Predictions of a model fitted to DFT for materials that may not exist (not first-principles results).

PrB6(111)/BiNbO4(100) by ML-r2SCAN+rVV10 with HSE06 band edges (remark: this method failed a lab check; 4f levels left out) -> electron barrier height 0.86 eV